| Crystal | Theory | Remark | WF_eff [eV] |
|---|---|---|---|
| AlPt on amorphous Al2O3 with 4.5 O/nm² between them | ML-r2SCAN meta-GGA | a learned potential made the glass; this method failed a lab check | 4.76 |
| largely disordered OsPb deposited on a-HfSiO4, with 4.5 interfacial O atoms per nm² | ML-r2SCAN meta-GGA | a learned potential made the glass; this method failed a lab check | 4.78 |
| BaMn deposited on a-HfO2 | ML-r2SCAN meta-GGA | a learned potential made the glass; this method failed a lab check | 3.27 |
| Ir3Sb deposited on a-Al2O3 | ML-r2SCAN meta-GGA | a learned potential made the glass; this method failed a lab check | 4.84 |
| Ag3Co deposited on a-HfO2, with 4.5 interfacial O atoms per nm² | ML-r2SCAN meta-GGA | a learned potential made the glass; this method failed a lab check | 5.39 |
| MoPd deposited on a-HfO2, with 2 interfacial O atoms per nm² | ML-r2SCAN meta-GGA | a learned potential made the glass; this method failed a lab check | 4.57 |
| Pb3Zr deposited on a-SiO2 | ML-r2SCAN meta-GGA | a learned potential made the glass; this method failed a lab check | 4.02 |
| Hf3Tl deposited on a-HfO2 | ML-r2SCAN meta-GGA | a learned potential made the glass; this method failed a lab check | 3.51 |
| TiV deposited on a-Al2O3, with 4.5 interfacial O atoms per nm² | ML-r2SCAN meta-GGA | a learned potential made the glass; this method failed a lab check | 3.72 |
| largely disordered Al3Hf deposited on a-Al2O3, with 4.5 interfacial O atoms per nm² | ML-r2SCAN meta-GGA | a learned potential made the glass; this method failed a lab check | 3.43 |
| crystalline NiOs deposited on a-ZrO2 | ML-r2SCAN meta-GGA | a learned potential made the glass; this method failed a lab check | 4.56 |
| crystalline WOsN2 deposited on a-HfSiO4 | ML-r2SCAN meta-GGA | a learned potential made the glass; this method failed a lab check | 5.00 |